Within ML-DFT-r2SCAN, the (100) surface of Al3RhO6 (Pc) (from the bulk band edges) is found to have an ionisation energy of 5.58 eV.
β-Al0.5In0.25Ga1.25O3/β-Al0.5In0.5GaO3 on β-Al0.5Ga1.5O3(001) was studied in an ML model of a dielectric-dependent hybrid + SOC (remark: this method failed a lab check), where its conduction band discontinuity ΔEc (positive if higher in β-Al₀.₅In₀.₅GaO₃) equals -0.25 eV.
Within ML-RPBE, the Pt₃Pu₂S₆Sb₃Se₂ (100) surface (P1, no. 1) is found to have a N adsorption energy (RPBE) of 1.30 eV.
Cs₂F₁₈K₂Li₃Np₂V (P-42m, no. 111) was studied in ML-r²SCAN+U, where its predicted energy gap equals 1.29 eV.
Within ML-HSE06 + SOC, AlP0.25Sb0.75/Zn0.8125Cd0.1875Te on AlAs(001) (remark: this method failed a lab check) is found to have a valence band discontinuity ΔEv (positive if higher in AlP₀.₂₅Sb₀.₇₅) of 0.12 eV.
Within ML-r²SCAN+U, KCu2CrO4 (P21/m) (remark: without LO-TO splitting) is found to have a highest-frequency Γ mode without LO–TO splitting of 667 cm⁻¹.
Within ML-r²SCAN+rVV10, Fd-3m ZnRh₂O₄ (110) with a Pca2₁ Bi₂MoO₆ (100) overlayer (remark: this method failed a lab check) is found to have a work of separation W_sep of 1.90 J/m^2.
Within ML-DFT-r2SCAN, La8Ga3SiPd4 (I4/m) is found to have an enthalpy of formation of -0.73 eV per atom.
Fm-3m NdSe(100) on C2/c ZnSiO3(010) was studied in ML-r²SCAN+rVV10 with HSE06 band edges (remark: this method failed a lab check; 4f levels left out), where its n-type SBH equals 0.86 eV.
W with Cd in solid solution (400 K) was studied in ML-DFT-r2SCAN, where its segregation free energy at grain boundaries (ΔF_seg) equals -1.47 eV.
HfSeTe (Immm) was studied in ML-DFT-r2SCAN, where its unscreened plasma frequency equals 0.78 eV.
Within ML-DFT-r2SCAN, Hf4Pt3Cu (I4/mmm) is found to have an unscreened plasma frequency of 4.32 eV.
Within an ML model of a learned potential, gallium titanium oxynitride glass (Ti/(Ga+Ti) = 0.28, N/(N+O) = 0.23) is found to have a mass density (ρ) of 4.47 g/cm3.
Ba₁₅O₁₇Ti (P-1, no. 2) (at 300 kelvin) was studied in ML-r²SCAN+rVV10, where its isotopically pure lattice thermal conductivity equals 1.23 W/m-K.
The (021) surface of Pu3Co (Cmcm) was studied in ML-RPBE, where its C adsorption energy (RPBE) equals 1.59 eV.
Within ML-r²SCAN+rVV10 with HSE06 band edges, a native U interstitial in Ag₂S₆UY₂ (P2₁, no. 4) (in the growth regime where the defect forms most readily) (remark: further charges may be stable) is found to have a defect formation energy E^f for a mid-gap Fermi level of 2.70 eV.
the GaSb₀.₃₇₅As₀.₆₂₅/In₀.₄₃₇₅Al₀.₄₃₇₅Ga₀.₁₂₅P heterojunction, strained to GaAs (001) was studied in ML-HSE06 + SOC (remark: this method failed a lab check), where its conduction band discontinuity ΔEc (positive if higher in In₀.₄₃₇₅Al₀.₄₃₇₅Ga₀.₁₂₅P) equals 0.02 eV.
Be₃DyH₃O₆ (R3m, no. 160) was studied in ML-DFT-r2SCAN, where its electronic part of the relative permittivity (εel) equals 3.03.
the Ibam SiSe₂ (100)/C2/m BiSe₂ (100) heterojunction was studied in ML-r²SCAN+rVV10 with HSE06 band edges, where its valence band discontinuity ΔEv (positive if higher in SiSe₂) equals -0.89 eV.
Within ML-DFT-r2SCAN, Rb2Ti2O5 (P4/nmm) is found to have a hole mass of 3.6 m_e.
Within ML-r²SCAN+rVV10, amorphous Ba78Sc22 oxide (remark: a learned potential made the glass) is found to have a formation energy per atom (E_form) of -3.08 eV per atom.
Within ML-DFT-r2SCAN, Y4ScAl2 (R-3m) is found to have a predicted energy gap of 0.00 eV.
Within ML-DFT-r2SCAN, Ba₃N₄O₉Si₆ (P3, no. 143) is found to have a predicted energy gap of 5.06 eV.
amorphous Si89Sr11 oxynitride with 22% N was studied in ML-DFT-r2SCAN (remark: a learned potential made the glass), where its predicted Eg including tail states equals 3.61 eV.